Compound; Functional; Remark; Young's modulus [GPa]
Ga15Se58S27 glass (at.%); ML-r2SCAN+rVV10; a learned potential made the glass; 16.2
Ag35Ge22Te43 glass (at.%); ML-r2SCAN+rVV10; a learned potential made the glass; 36.0